Values estimated by a neural network for materials that may not exist (not first-principles results):

ScMgCuRh in F-43m; ML-r2SCAN meta-GGA; average interband contribution to Im(ε) in the 800–2500 nm range 28.9